* Ir (space group Fm-3m, no. 225), dilute Pt solute: ML-DFT (r2SCAN) heat of solution with respect to the pure elemental solute 0.26 eV
* bcc Ru, dilute Pd solute: ML-DFT (r2SCAN) heat of solution with respect to the pure elemental solute 0.62 eV
* Al (space group Fm-3m, no. 225), dilute Sn solute: ML-DFT (r2SCAN) heat of solution with respect to the pure elemental solute 1.14 eV
* Ca (space group Fm-3m), dilute Ga solute: ML-DFT (r2SCAN) heat of solution with respect to the pure elemental solute -0.40 eV
* Cu (space group I-43m, no. 217), dilute Ru solute: ML-DFT (r2SCAN) heat of solution with respect to the pure elemental solute 0.93 eV
* Pd (space group P63/mmc), dilute Ba solute: ML-DFT (r2SCAN) heat of solution with respect to the pure elemental solute 0.21 eV
* Sn (space group I41/amd), dilute Al solute: ML-DFT (r2SCAN) heat of solution with respect to the pure elemental solute 0.38 eV
* In (space group Fm-3m), dilute Sr solute: ML-DFT (r2SCAN) heat of solution with respect to the pure elemental solute -1.37 eV
* Zn (space group Fm-3m), dilute Ga solute: ML-DFT (r2SCAN) heat of solution with respect to the pure elemental solute 0.18 eV
* W (space group Im-3m), dilute Cu solute: ML-DFT (r2SCAN) heat of solution with respect to the pure elemental solute 1.63 eV
* Ti (space group P6$_3$/mmc, no. 194), dilute Ge solute: ML-DFT (r2SCAN) heat of solution with respect to the pure elemental solute -1.35 eV
* Ta (space group Im-3m), dilute N solute: ML-DFT (r2SCAN) heat of solution with respect to the pure elemental solute -0.73 eV
* α-Cr, dilute Ru solute: ML-DFT (r2SCAN) heat of solution with respect to the pure elemental solute 0.41 eV
* Mn (space group I-43m, no. 217), dilute Ti solute: ML-DFT (r2SCAN) heat of solution with respect to the pure elemental solute -0.53 eV
* Re (space group P6$_3$/mmc, no. 194), dilute Fe solute: ML-DFT (r2SCAN) heat of solution with respect to the pure elemental solute 0.32 eV
* Bi (space group R-3m, no. 166), dilute Co solute: ML-r2SCAN+rVV10 heat of solution with respect to the pure elemental solute 2.28 eV
* Ga (space group Fm-3m, no. 225), dilute As solute: ML-DFT (r2SCAN) heat of solution with respect to the pure elemental solute 0.55 eV